Estimates, from a fitted model

# ML-estimated maximum zone-centre phonon frequency [meV]; ML-estimated melting temperature T_m [K]
Zr0.63Ta0.37Ge 34.1 2119
monoclinic Li5AuSe12 (space group P21) 42.1 749
SrSm2MgO5 80.8 2163
K2RbGa0.98Ce0.02F6 68.3 1231
orthorhombic Sn0.97Pt0.03BrCl (space group Pnma) 30.1 510
Ba3InP3 34.4 1457
F18HfMg3Pt2 83.2 970
DyMn3As2Cl3 33.8 1145